All values below are estimates from a machine-learned model of what the named method would give, not calculations or measurements. Some random noise has been added.

Going by estimated r2SCAN, the best-site segregation energy (interface minus semiconductor interior) for the P_Si substitutional defect at the interface of Ir on Si(111) (remark: an idealized interface) should be about -0.9 eV.
The estimated r2SCAN value of the interface segregation energy (lowest-energy interface site minus semiconductor bulk site) for the Se-on-Si substitution at an interface site in the amorphous Sc0.8Y0.2O1.5/Si(001) stack (remark: an idealized interface; a learned potential made the glass) is -1.1 eV.
With the estimated r2SCAN functional, the bulk-to-interface segregation energy for one Zr atom in an interstitial position at an interface site in the Au/Ge(001) stack (remark: an idealized interface) works out to -3.8 eV.
The estimated r2SCAN number for the interfacial dopant segregation energy of the Co interstitial at the boundary between Si(001) and a film of TaGe2 (remark: an idealized interface) is -2.4 eV.
In the estimated r2SCAN description of the LaSi (FeB type)/Ge(110) interface with one Sb atom in place of a host Ge atom (remark: an idealized interface), the bulk-to-interface segregation energy is -1.2 eV.
Applied to interstitial Cu sitting between the V3Ge (relaxed from COD 1538974) film and the SiGe(001) surface (remark: an idealized interface), estimated r2SCAN gives the segregation energy (best interface site versus semiconductor bulk, negative values favour pile-up) as -1.70 eV.
